Estimated by a model fitted to DFT

Compound; Case; Functional; Remark; Ε(+1/0) referenced to the valence band edge [eV]
monoclinic HfO2; complex of the Nb-on-Hf substitution and a single Ta atom replacing Hf at nearest-neighbour separation; estimated HSE06; shallow levels aren't counted; 4.25